Machine-learning estimates, not calculations

With ML-predicted r2SCAN+rVV10, we obtain for Fm-3m Pt (100)/P-4m2 Si3Ge (110) [diamond structure (100)] (remark: this method failed a lab check: work of separation) an ideal work of separation (W_sep) of 4.38 J/m2. Calculations on Pna2_1 ZnCl2 (100)/Imm2 SrSi6N8 (110) with ML-predicted r2SCAN+rVV10 yield an ideal work of separation (W_sep) of 1.78 J/m2. With ML-predicted r2SCAN+rVV10, we obtain for Cmcm CaAg (001)/P4/nmm SrHCl (001) (remark: this method failed a lab check: work of separation) an ideal work of separation (W_sep) of 0.33 J/m2. Calculations on P6_3/mmc Ti (0001)/P4/mmm K2PdCl4 (001) with ML-predicted r2SCAN+rVV10 (remark: this method failed a lab check: work of separation) yield an ideal work of separation (W_sep) of 2.37 J/m2. With ML-predicted r2SCAN+rVV10, we obtain for Fd-3m ZnCr2O4 (110)/P-4m2 AlGaAs2 (112) [zincblende (110)] an ideal work of separation (W_sep) of 1.62 J/m2. With ML-predicted r2SCAN+rVV10, we obtain for P3_121 Te (10-10)/Cmc2_1 Al4CO4 (010) an ideal work of separation (W_sep) of 0.37 J/m2. Calculations on P-42_1c Pd4Se (110)/I4/m Ti5Te4 (110) with ML-predicted r2SCAN+rVV10 yield an ideal work of separation (W_sep) of 2.21 J/m2. With ML-predicted r2SCAN+rVV10, we obtain for R-3m SrCN2 (01-12)/P2_1/c La2Si2O7 (011) an ideal work of separation (W_sep) of 0.95 J/m2. With ML-predicted r2SCAN+rVV10, we obtain for I4/mmm Na4OI2 (001)/I4/mmm Ba3In2O6 (001) an ideal work of separation (W_sep) of 0.28 J/m2. Calculations on I4/m Hf5Te4 (110)/Fm-3m CsH (110) with ML-predicted r2SCAN+rVV10 (remark: this method failed a lab check: work of separation) yield an ideal work of separation (W_sep) of 0.71 J/m2. Calculations on I4/mmm NbGa3(101) on P42/mnm SnO2(101) with ML-predicted r2SCAN+rVV10 (remark: this method failed a lab check: work of separation) yield an ideal work of separation (W_sep) of 2.19 J/m2. Calculations on Fm-3m Pd (110)/I4/mcm KN3 (100) with ML-predicted r2SCAN+rVV10 (remark: this method failed a lab check: work of separation) yield an ideal work of separation (W_sep) of 0.82 J/m2. With ML-predicted r2SCAN+rVV10, we obtain for Pbam Ca2SnO4 (101)/F-43m YNiBi (100) an ideal work of separation (W_sep) of 1.21 J/m2. Calculations on Pmmn Cu3Al (001)/Fm-3m YP (100) with ML-predicted r2SCAN+rVV10 yield an ideal work of separation (W_sep) of 1.99 J/m2. Calculations on R-3m KNdTe2 (10-14)/F-43m CdTe (110) with ML-predicted r2SCAN+rVV10 yield an ideal work of separation (W_sep) of 0.41 J/m2. Calculations on Fm-3m DyH2(110) on R-3m Pt2Te3(0001) with ML-predicted r2SCAN+rVV10 yield an ideal work of separation (W_sep) of 1.16 J/m2. Calculations on Fd-3m YRh2 (110)/Pm-3m SrTiO3 (110) with ML-predicted r2SCAN+rVV10 (remark: this method failed a lab check: work of separation) yield an ideal work of separation (W_sep) of 2.03 J/m2. With ML-predicted r2SCAN+rVV10, we obtain for Pm-3m TbHg (100)/Pm-3m Ni3Ge (111) an ideal work of separation (W_sep) of 3.25 J/m2. Calculations on I4/mcm Hf2Ge (101)/I4/mmm TiAl3 (112) with ML-predicted r2SCAN+rVV10 yield an ideal work of separation (W_sep) of 2.95 J/m2. Calculations on P-6m2 WC (11-20)/Pm-3m SrTl (111) with ML-predicted r2SCAN+rVV10 yield an ideal work of separation (W_sep) of 2.52 J/m2. With ML-predicted r2SCAN+rVV10, we obtain for Fm-3m Ni (100)/P2_1/c Pd7Se2 (001) an ideal work of separation (W_sep) of 3.4 J/m2. With ML-predicted r2SCAN+rVV10, we obtain for P4/nmm PaAs2 (001)/P6_3/mmc PdTe (10-10) an ideal work of separation (W_sep) of 0.67 J/m2. With ML-predicted r2SCAN+rVV10, we obtain for F-43m NiMnSb(110) on Pnnm FeAs2(101) (remark: this method failed a lab check: work of separation) an ideal work of separation (W_sep) of 2.14 J/m2. Calculations on Fm-3m Au(111) on R-3m RbLuS2(0001) with ML-predicted r2SCAN+rVV10 (remark: this method failed a lab check: work of separation) yield an ideal work of separation (W_sep) of 0.42 J/m2.